Estimates, from a fitted model

For each compound: ML-estimated Debye characteristic temperature [K]; ML-estimated heat of formation [eV/atom]; ML-estimated volume per atom V₀ [Å³]; ML-estimated bulk modulus B [GPa]
NiC$_{4}$O$_{4}$, 314 -0.70 15.50 20.9
BaGdLiSe$_{3}$, 223 -2.05 26.7 43.5
TiOs$_{2}$, 357 -0.28 15.01 303
Zn2Ti9B8Ru18 (P4/mbm), 478 -0.63 12.38 267
LaCo$_{0.4}$Ru$_{3.6}$Sb$_{12}$ (Im$\bar{3}$), 273 -0.34 23.5 97
Lu2TaCu8Pd2, 280 -0.30 14.53 145
Tm$_{4}$Co$_{4}$Bi, 233 -0.43 19.74 84
V$_{0.4}$Nb$_{0.6}$, 290 -0.04 16.55 166
La$_{6}$FeTe$_{2}$, 167 -0.76 31.1 43.9
P$_{2}$SiW$_{5}$, 365 -0.26 14.22 296
Ce$_{2}$Ga$_{12}$Rh, 289 -0.45 18.92 86
YbTi$_{2}$SbSi, 297 -0.78 19.76 93
IrReGe, 286 -0.13 14.53 264
YNbTiVC, 339 -0.40 16.48 125
NaPd$_{2}$As$_{2}$, 241 -0.47 18.38 79
CeSbPt, 225 -1.22 24.5 96
Ir$_{2}$La$_{2}$O$_{7}$, 391 -2.30 12.71 179
CaP$_{4}$Au$_{8}$, 175 -0.23 18.31 106
sodium lanthanum oxide, 380 -2.96 15.98 78
K$_{3}$Zn$_{2}$Re$_{7}$I$_{12}$O$_{22}$, 149 -1.36 24.4 17.1
Pr$_{0.9}$Nd$_{0.1}$Mo$_{2}$Si$_{2}$C, 412 -0.50 16.01 160
LaAg$_{0.94}$Au$_{0.06}$Sb$_{2}$, 254 -0.79 26.2 71
DyZnNi, 258 -0.42 18.05 84
NbRe$_{0.25}$Li$_{0.75}$Si, 409 -0.52 14.99 137